{"compound": "Li2Si2O5", "space_group": "No. 57", "method": "ML-r²SCAN", "r2SCAN band gap without spin-orbit coupling [eV]": 6.1}
{"compound": "NbCsO3", "space_group": "No. 2", "system": "at 300 K", "method": "ML-r²SCAN", "heat-capacity-weighted phonon–phonon linewidth in per cent of frequency": 5.4}
{"compound": "B2Ir8W9", "space_group": "No. 212", "method": "ML-r²SCAN", "ε″ (interband, 1.5 eV)": 44}
{"compound": "P42/mnm TiO2(100) on P21/c La2SiO5(010)", "method": "ML-r2SCAN+rVV10 with HSE06 band edges", "conduction band offset (TiO2 relative to La2SiO5) [eV]": -3.0}
{"compound": "Ag8Se3Cl20O", "space_group": "Cmcm", "method": "ML-r2SCAN+rVV10", "average volume per atom [Å3/atom]": 24}
{"compound": "junction between Ge0.90625Sn0.09375 and Al0.9375Ga0.0625As0.8125P0.1875, coherently strained to (001)-oriented GaAs", "method": "ML-HSE06 + spin-orbit coupling", "predicted bandgap of Al0.9375Ga0.0625As0.8125P0.1875 [eV]": 1.9}
{"compound": "CuMg2InTe4", "space_group": "I-4", "method": "ML-DD-r2SCANH with spin-orbit coupling", "DD-r²SCANH direct–fundamental gap difference E_g,dir − E_g [eV]": 0.00}
{"compound": "Ir5RuZr6", "space_group": "No. 10", "method": "ML-r²SCAN", "lowest plasmon excitation energy [eV]": 13}